Predictions of a model fitted to DFT for real and hypothetical materials (not simulated directly).

When the Tl (0001)/TiSi (110) (FeB structure) interface is calculated with ML-r²SCAN+rVV10 (remark: this method failed a lab check), the ideal work of separation (W_sep) is 1.17 J m-2.
We ran ML-r²SCAN+rVV10 on Bi(0001) on N-ended MoN(11−20) (δ-MoN structure) (remark: this method failed a lab check) and found that its ideal work of separation (W_sep) is 0.42 J m-2.